All results below come from a machine-learned surrogate that estimates what the named method would give; none is a calculation or measurement. Some random noise has been added.

The predicted pairwise binding energy for a vacancy on the S sublattice with the Sb_S substitutional defect as its nearest neighbour in monolayer WS2 (remark: all defects neutral), using ML-estimated HSE06, is about 0.8 eV.
Result for the F-on-Te substitution next to the Li_Zn substitutional defect in ZnTe, ML-estimated HSE06 level, binding energy (energy released when two neutral defects form a neutral pair): about 2.2 eV.
Density functional theory with ML-estimated HSE06 puts the pair dissociation energy (energy needed to split the neutral pair into isolated neutral defects) for the Nb interstitial adjacent to the Ti_i defect in 4H-SiC at 2.3 eV.
We consider a single S vacancy and interstitial Co side by side in zinc-blende ZnS (remark: all defects neutral), for which the ML-estimated HSE06 defect-defect binding energy is 2.8 eV.
Question: For interstitial S immediately neighbouring Mn at a site normally held by B in zinc-blende BAs, what is the pair binding energy (energy of the isolated neutral defects minus that of the neutral pair) in ML-estimated HSE06? Answer: 1.8 eV.
In this work, the binding energy (drop in energy from two distant neutral defects to one neutral pair) for Ga on the Ti sublattice next to the Te_O substitutional defect in TiO2 (I41/amd) at the ML-estimated HSE06 level is 1.28 eV.
Q: What is the ML-estimated HSE06 defect binding energy (pair and separate parts all uncharged, positive means bound) for a complex of S at an interstitial site and the N_P substitutional defect at nearest-neighbour separation in InP? A: 0.9 eV.
In this work, the pair binding energy (neutral charge states, negative if unbound) for a pair of adjacent defects in monolayer MoTe2 comprising a single Ag atom replacing Te and Ge occupying one Te site at the ML-estimated HSE06 level is 1.0 eV.
Going by ML-estimated HSE06, the complex binding energy (sum of the two neutral formation energies minus that of the neutral pair) for a complex of N at a site normally held by O and the Re_Si substitutional defect at nearest-neighbour separation in SiO2 should be about 3.4 eV.
If you need the pairing energy (isolated neutral defects minus neutral pair, positive if bound) for wurtzite ZnO containing the Ni_i defect and a single Pt interstitial as nearest neighbours, ML-estimated HSE06 gives about 1.8 eV.
Question: For Se occupying one As site paired with the Mg-on-In substitution at nearest-neighbour distance in InGaAs2, what is the pair binding energy (energy of the isolated neutral defects minus that of the neutral pair) in ML-estimated HSE06? Answer: 1.22 eV.
ML-estimated HSE06 | the Sr-on-Zn substitution in the first coordination shell of the Cu_i defect in ZnO | binding energy (separated minus paired, all defects neutral) | 0.13 eV
For the nearest-neighbour pair of the vanadium interstitial and N at a site normally held by O in rutile TiO2, the ML-estimated HSE06 binding energy (cost of moving the two defects far apart, all species neutral) is about 3.7 eV.
In this work, the association energy (energy released on pairing, with all species neutral) for an empty Zn lattice site in the first coordination shell of the Sb_O substitutional defect in wurtzite ZnO at the ML-estimated HSE06 level is 4.18 eV.
In the case of the first-neighbour pair formed by substitutional Se on the O site and Cd at a site normally held by Hf in polar orthorhombic HfO2, the neutral-pair binding energy from ML-estimated HSE06 is 1.5 eV.
Here the defect-pair binding energy for the nearest-neighbour pair of a single Au atom replacing In and Sc at a site normally held by In in zinc-blende InP (remark: all defects neutral) is given by ML-estimated HSE06 as about 0.2 eV.
